Calculated results with some random noise added

{"compound": "silicon", "system": "Zn_Si substitution beside As at a Si site", "method": "approximate HSE06", "binding energy (positive if they attract) (Fermi level at the conduction band's bottom) [eV]": 1.29}
{"compound": "3C-SiC", "system": "Al on the Si sublattice paired with the P-on-Si substitution at nearest-neighbour distance", "method": "approximate HSE06", "energy gain upon Al_Si(-1) + P_Si(+1) → Al_Si–P_Si(0) [eV]": 0.24}
{"compound": "α-quartz SiO2", "space_group": "P3221", "system": "complex of a single H interstitial and a vacancy left by a missing Si atom at nearest-neighbour separation", "method": "approximate HSE06", "remark": "v_Si(-3) may not be converged", "defect-pair binding energy for v_Si(-3) + H_i(+1) → v_Si–H_i(-2) [eV]": 6.05}
{"compound": "HfO2", "space_group": "Pca21", "system": "first-neighbour pair formed by the Si_Hf substitutional defect and one Ti atom in place of a host Hf atom", "method": "approximate HSE06", "binding energy in the neutral charge state [eV]": 0.63}
{"compound": "h-BN", "space_group": "P63/mmc", "system": "B-on-N substitution next to a single N vacancy", "method": "approximate HSE06", "binding energy (positive if they attract) (between neutral defects) [eV]": 2.24}
{"compound": "wurtzite AlN", "space_group": "P63mc", "system": "Y on Al's site next to a vacancy of N", "method": "approximate HSE06", "complex binding energy, Y_Al(0) + v_N(0) → Y_Al–v_N(0) [eV]": 0.95}
{"compound": "Hf0.5Zr0.5O2 in hafnia's polar orthorhombic form, with Hf and Zr in alternate (001) planes", "system": "Mg_Hf-Mg_Hf complex", "method": "approximate HSE06", "remark": "Mg_Hf–Mg_Hf(-4) can rearrange into a lower defect; Mg_Hf–Mg_Hf(-4) may not be converged", "Fermi-level-dependent binding energy at mid-gap [eV]": -0.53}
{"compound": "monoclinic ZrO2", "system": "Ge on Zr's site next to Mg on Zr's site", "method": "approximate HSE06", "remark": "the host may rearrange around Ge_Zr–Mg_Zr(0)", "binding energy, neutral complex from neutral partners [eV]": 0.44}
{"compound": "zinc-blende SiGe", "space_group": "F-43m", "system": "vacancy on the Si sublattice adjacent to C at a site normally held by Si, an ordered alloy", "method": "approximate HSE06", "remark": "C_Si–v_Si(0) can rearrange into a lower defect; C_Si–v_Si can rearrange into a lower defect; C_Si(0) can rearrange into a lower defect", "neutral complex dissociation energy [eV]": 0.65}
{"compound": "β-Si3N4", "system": "nearest-neighbour configuration of substitutional C on the Si site and a vacancy on the Si sublattice", "method": "approximate HSE06", "remark": "the host may rearrange around C_Si–v_Si(-2); C_Si–v_Si can rearrange into a lower defect; v_Si can rearrange into a lower defect", "binding energy (positive if they attract) (C_Si(0) + v_Si(-2) → C_Si–v_Si(-2)) [eV]": 1.61}
{"compound": "wurtzite GaN", "system": "magnesium on the gallium site beside calcium at a gallium site", "method": "approximate HSE06", "charge-conserving binding energy for Ca_Ga(-1) + Mg_Ga(-1) → Ca_Ga–Mg_Ga(-2) [eV]": -1.33}
{"compound": "C", "space_group": "Fd-3m", "system": "nearest-neighbor pair of interstitial H and Be replacing a C atom", "method": "approximate HSE06", "energy gain upon Be_C(-1) + H_i(+1) → Be_C–H_i(0) [eV]": 3.82}